Surrogate-model predictions for real and hypothetical materials (not calculations):

At the ML-r2SCAN+rVV10 level, La3Zn2P4 (C2/m) shows a predicted band gap of 0.00 eV.

At the ML-DFT (r2SCAN) level, BaSrAl2Cu2B2O10 (P-1) shows a hole mass of 12.0 m_e.

At the ML-r2SCAN+U level, a (10-12)-oriented surface of Cu2Si2O7 (P321) (from the bulk band edges) shows an ionization energy of 7.93 eV.

At the ML-DFT (r2SCAN) level, Rb2Cu2Pb3S2Br6 (I-42d) shows an electronic permittivity by r2SCAN of 5.46.